These calculated values have been blurred a little, so none is exact.

Property: electron barrier height; system: Pt(111) bonded to Ga2O3(010) (β-gallia structure); approximate r2SCAN+rVV10 with HSE06 band edges value: 1.7 eV.
In the case of V_Pt-mediated Mn_Pt diffusion in fcc platinum (remark: In r2SCAN the guest polarises the host, so that the supercell has 16 Bohr magnetons at the lowest form, and 8 at the saddle), the energy required to form a vacancy from approximate r²SCAN is 0.73 eV.
The approximate HSE E_bind ((Cu_Zn-V_Zn)^1+ from Cu_Zn^0 + V_Zn^1+, positive means attraction) for Cu on Zn's site next to a vacancy of Zn in wurtzite ZnO (P63mc) is about 0.05 eV.
Within the approximate r²SCAN approximation, the energy of the lowest-lying structure found with net charge 0 and pair distance 4.56 Å, referenced to the closest pair for Sr_La-F_O in rhombohedral lanthanum aluminate (R-3c, no. 167) takes the value about 0.1 eV.
Approximate r²SCAN puts the three-dimensional diffusion barrier (upper limit) for Li migration by the interstitial mechanism in HfO2 (P21/c, monoclinic, charge +1) at 2.73 eV.
If you need the charge-state transition level (2+/0) referenced to the VBM for interstitial N next to interstitial N in monoclinic HfO2 (P21/c), approximate HSE gives about 1.47 eV.
This section concerns C_i-Ge_Si in 4H-silicon carbide, whose E_bind ((Ge_Si-C_i)^2+ from Ge_Si^0 + C_i^2+, positive means attraction) in approximate HSE is 0.3 eV.
